Approximate values: calculated results with some random noise added.

Evaluating the transition level below conduction band (+1/0) for the nitrogen–silicon complex (N_O–Si_Al) in rhombohedral perovskite LaAlO3 with approximate HSE06 gives about 3.19 eV.
If approximate r2SCAN is used for W migration by the vacancy mechanism in Cu (Fm-3m, fcc, on Cu's site, paired with a vacancy of Cu), the resulting vacancy formation energy is about 1.3 eV.
System: the chlorine–fluorine complex (Cl_O–F_O) in monoclinic ZrO2; functional: approximate HSE06; binding energy (positive if they attract) (between neutral defects): 0.87 eV.
When Au_i migration in GeO2 (P4_2/mnm, rutile, q=+1) is treated with approximate r2SCAN, the migration barrier (along [0 0 1]) is 0.41 eV.
Q: What is the approximate HSE06+SOC electron barrier from the first layer into the second for a SiGe (96.875% Ge)/SiGe (71.875% Ge) heterostructure, coherently strained to (110)-oriented Ge? A: about -0.3 eV.
Note on the hafnium–oxygen complex (Hf_Si–O_i) in low quartz (SiO2) (remark: Hf_Si–O_i(+1) is lower with its parts further apart): binding energy (positive if they attract) (Hf_Si(0) + O_i(+1) → Hf_Si–O_i(+1)) with approximate HSE06 is 0.54 eV.
In this work, the segregation energy (from the interior of GaAs) for the Si-on-Ga or Si-on-In substitutional defect at the interface of In0.5Ga0.5P on (001) GaAs (sheet concentration of 1.56×10¹⁴ atoms/cm²) at the approximate HSE06 level is about -0.09 eV.
With the approximate r2SCAN+rVV10 with HSE06 band edges functional, the hole barrier from the lower sheet into the upper for the 2D heterostructure WSi2N4/TiNBr (remark: unreliable, as it has next to no gap; this method failed a lab check: barrier for holes) works out to about -1.10 eV.
Method: approximate r2SCAN+rVV10; property: unrelaxed work of separation; structure: monolayer WS2 on Ta2Se; value: 1.20 J/m².
If approximate HSE06 is used for Cr_i migration in HfO2 (Pca2_1, polar orthorhombic, q=+3, unpaired electrons: 3), the resulting migration barrier (along [0 0 1]) is about 3.4 eV.
For the unrelaxed work of separation for Al3Mo deposited on amorphous HfO2 (remark: a learned potential made the glass), the approximate r2SCAN value is 1.44 J/m².
The approximate HSE06 value of the binding energy (positive if they attract) (Fermi level at the host's own trapped hole's level) for the fluorine–magnesium complex (F_O–Mg_Hf) in polar orthorhombic HfO2 (Pca2_1) (remark: the host may rearrange around F_O–Mg_Hf(+2); a lower state of F_O–Mg_Hf(+2) may be missing; the host may rearrange around Mg_Hf(+1)) is about 0.6 eV.
Our approximate r2SCAN estimate of the lowest energy found relative to the nearest pair (charge -2, 3.34 Å apart) for the boron–nitrogen complex (B_Si–N_O) in sinoite (Si2N2O) is -0.60 eV.
Approximate r2SCAN+rVV10 with HSE06 band edges hole barrier from the lower sheet into the upper for the 2D heterostructure SnS/BiI3 (remark: this method failed a lab check: barrier for holes): about -1.4 eV.
If you need the work of separation for L12 NbRh3(111) on top of hexagonal LaZn5(0001), approximate r2SCAN+rVV10 gives 4.5 J/m².
